Surrogate-model predictions

PrMg2(100) [Fd-3m]/Ti3AlC(110) [Pm-3m] junction by ML-r2SCAN+rVV10 → work of separation 2.8 J/m²
Fm-3m Rh(100) on R-3m B6O(10-11) by ML-r2SCAN+rVV10 (remark: this method failed a lab check: work of separation) → work of separation 3.8 J/m²
Cr(100) [Im-3m]/CuBSe2(110) [I-42d] junction by ML-r2SCAN+rVV10 (remark: this method failed a lab check: work of separation) → work of separation 2.5 J/m²
MnPd(110) [P4/mmm]/Ga2AsP(100) [P-4m2] [zincblende (110)] junction by ML-r2SCAN+rVV10 (remark: this method failed a lab check: work of separation) → work of separation 2 J/m²
P63/mmc Tm(10-10) on P4/mmm TiAl(110) by ML-r2SCAN+rVV10 → work of separation 2.5 J/m²
CaMg2As2(0001) [P-3m1]/PbS(111) [Fm-3m] junction by ML-r2SCAN+rVV10 → work of separation 0.8 J/m²
Os(0001) on SrO(110) (rock salt structure) by ML-r2SCAN+rVV10 (remark: this method failed a lab check: a work of adhesion's change between two substrates) → work of separation 1.3 J/m²
Zr9S2(101) [I41/amd]/CaTi2O4(001) [Cmcm] junction by ML-r2SCAN+rVV10 → work of separation 2.4 J/m²
TmTl(100) [Pm-3m]/NiSb(10-10) [P63/mmc] junction by ML-r2SCAN+rVV10 → work of separation 2.6 J/m²
Na(110) [Im-3m]/W5Si3(110) [I4/mcm] junction by ML-r2SCAN+rVV10 → work of separation 1.5 J/m²
Nb2AlC(0001) [P63/mmc]/PrHg(110) [Pm-3m] junction by ML-r2SCAN+rVV10 → work of separation 2.8 J/m²
W(111) [Im-3m]/SnO2(100) [P42/mnm] junction by ML-r2SCAN+rVV10 (remark: this method failed a lab check: work of separation) → work of separation 3.1 J/m²
Na(110) on TiSi2(010) (C54 structure) by ML-r2SCAN+rVV10 (remark: this method has passed no lab check, and failed one on pairs that react) → work of separation 1.2 J/m²
I4/mmm WSi2(110) on P-6m2 GaSe(0001) by ML-r2SCAN+rVV10 (remark: this method failed a lab check: work of separation) → work of separation 0.5 J/m²
Fm-3m KI(110) on I-42d AgGaSe2(110) by ML-r2SCAN+rVV10 → work of separation 0.3 J/m²
PtSn2(111) [Fm-3m]/Sm2O2Te(103) [I4/mmm] junction by ML-r2SCAN+rVV10 (remark: this method failed a lab check: work of separation) → work of separation 0.7 J/m²
Fm-3m Li3Sb(110) on R-3m Ca2PI(10-14) by ML-r2SCAN+rVV10 → work of separation 0.7 J/m²
InTe(100) [Fm-3m]/CsS(101) [Immm] junction by ML-r2SCAN+rVV10 (remark: this method failed a lab check: work of separation) → work of separation 0.3 J/m²
ZrRu(110) [Pm-3m]/AuSn(10-11) [P63/mmc] junction by ML-r2SCAN+rVV10 → work of separation 2.9 J/m²
Cu2SiS3(010) [Cc]/GeS(001) [Pnma] junction by ML-r2SCAN+rVV10 → work of separation 0.5 J/m²
In2O3(01−12) (corundum structure)/Tl(0001) interface by ML-r2SCAN+rVV10 (remark: this method failed a lab check: a work of adhesion's change between two substrates) → work of separation 0.9 J/m²
I-42d MgGeAs2(110) on R-3m RbSmSe2(10-11) by ML-r2SCAN+rVV10 → work of separation 0.4 J/m²
Pm-3n V3Sn(100) on I4/mmm Sr4As2O(001) by ML-r2SCAN+rVV10 (remark: this method failed a lab check: work of separation) → work of separation 1.9 J/m²
C(0001) [P63/mmc]/CaGa4O7(20-1) [C2/c] junction by ML-r2SCAN+rVV10 (remark: this method failed a lab check: work of separation) → work of separation 0.3 J/m²